Predictions of a model fitted to DFT (not first-principles results).

ML-r²SCAN with HSE06 band edges gives a NbB₂/AlGaN₂ (0001̄) stack (remark: this method failed a lab check) a φBp of 2.75 eV.